Surrogate-model predictions

ML-estimated hybrid DFT (HSE06) run on tetragonal SnO (P4/nmm), palladium hopping between interstitial positions, charge state +2 finished: migration barrier = 0.93 eV
ML-DFT (r2SCAN) run on Pt, diffusion of the F_Pt-V_Pt complex finished: migration barrier = 0.72 eV
ML-predicted DFT (r2SCAN) run on AlN, hafnium hopping between interstitial positions, charge state +2 finished: migration barrier = 1.99 eV
surrogate hybrid DFT (HSE06) run on SrTiO3 (I4/mcm), Ni migration by the interstitial mechanism, tetragonal, charge +2 finished: migration barrier = 2.04 eV
ML-predicted DFT (r2SCAN) run on ordered crystalline InGaZnO4 (P2/m), calcium hopping between interstitial positions, charge state +2 finished: migration barrier = 1.08 eV
ML-predicted DFT (r2SCAN) run on ZnTe, antimony hopping between interstitial positions, charge state +3 finished: migration barrier = 1.25 eV
ML-estimated DFT (r2SCAN) run on zinc-blende ZnS (F-43m), zirconium hopping between interstitial positions, charge state +2 finished: migration barrier = 1.22 eV
ML-hybrid DFT (HSE06) run on bixbyite Sc2O3 (Ia-3), nickel hopping between interstitial positions, charge state +1 finished: migration barrier = 1.08 eV
ML-hybrid DFT (HSE06) run on GaP, diffusion of the As_Ga-V_Ga complex, charge state -1 finished: migration barrier = 2.61 eV
surrogate DFT (r2SCAN) run on Ge, diffusion of the I_Ge-V_Ge complex, charge state -1 finished: migration barrier = 1.41 eV
ML-estimated DFT (r2SCAN) run on rhombohedral LaAlO3 (R-3c), vanadium hopping between interstitial positions, charge state +2 finished: migration barrier = 1.97 eV
ML-DFT (r2SCAN) run on WC-type TaN (P-6m2), diffusion of the Cl_Ta-V_Ta complex finished: migration barrier = 3.76 eV